{"compound": "(20-1) Mg4Ta6Mo6InGeC9 surface", "space_group": "Cm", "method": "ML-RPBE", "adsorption energy of H by RPBE [eV]": -0.4}
{"compound": "a-Ge0.43Zn0.39W0.18O1.79", "method": "ML-r2SCAN+rVV10", "remark": "a learned potential made the glass", "formation energy [eV/atom]": -1.8}